crystal & symmetry & functional & predicted minimum direct band gap [eV] \\
\hline
AlAs$_2$Cu$_2$InSe$_7$ & P$\bar{1}$, no. 2 & ML-r2SCAN & 0.98 \\